Machine-learning estimates, not calculations

film of W(100) [Im-3m] on Cr3C(010) [Pnma] by estimated r2SCAN+rVV10 → work of separation 6.52 J/m²